Estimated by a model fitted to DFT

monoclinic HfO2 in P21/c, Y replacing a Hf atom next to a N atom at an interstitial site by ML-estimated HSE06 → binding energy (positive if they attract) (Y_Hf(-1) + N_i(0) → Y_Hf–N_i(-1)) 0.25 eV
α-quartz SiO2, P on Si's site next to interstitial Na by ML-predicted HSE06 → binding energy (positive if they attract) (between neutral defects) 3.72 eV
3C-SiC, Ga occupying one C site adjacent to the N interstitial by surrogate HSE06 → complex binding energy for total charge +2 1.17 eV
diamond (C), 1NN complex of the Ni interstitial with C at an interstitial site by estimated HSE06 → complex binding energy with E_F at the valence band's top 1.46 eV